Approximate values: calculated results with some random noise added.

For the interface of GaAs on Ge(001), the approximate HSE06 barrier height for electrons going from Ge to GaAs is -0.18 eV.
The approximate r2SCAN data give the GB segregation energy at the energetically preferred site for a solid solution of technetium in tungsten at a temperature of 400 K as -1.2 eV.
The migration energy along [0 0 1] obtained with approximate r2SCAN for Br_i diffusion in GeO2 (P3121, α-quartz, charge state -1) is about 0.44 eV.
We report the approximate HSE06 E_seg (relative to bulk Al0.25Ga0.75N) for interstitial Cl at the Al0.25Ga0.75N/GaN(0001) interface (impurity sheet density 2.85×10¹⁴ cm⁻²) (remark: a nearly equal site gives another shift) as about -0.1 eV.
The metastable donor level (0/1+) above Ev obtained with approximate HSE06 for an O_As center in zinc-blende GaAs (F-43m) is 0.76 eV.
